Estimated by a model fitted to DFT

1. P63/mmc Cd(0001) on C2/m Zn2V2O7(110): surrogate r²SCAN+rVV10 (remark: this method failed a lab check: work of separation) ideal work of separation (W_sep) 0.59 J/m2
2. C15 LuIr₂(100)/hexagonal Ru(101̄0) junction: surrogate r²SCAN+rVV10 ideal work of separation (W_sep) 4.41 J/m2
3. body-centered tetragonal In(101)/hexagonal Ru(0001) junction: surrogate r²SCAN+rVV10 ideal work of separation (W_sep) 3 J/m2
4. orthorhombic FeAl₃Si₂(001)/PbFCl-type CaHBr(001) junction: surrogate r²SCAN+rVV10 (remark: this method failed a lab check: work of separation) ideal work of separation (W_sep) 0.26 J/m2